Within ML-r²SCAN, AgMo on amorphous HfO2 (remark: a learned potential made the glass) is found to have a rigid work of separation of 0.81 J m-2.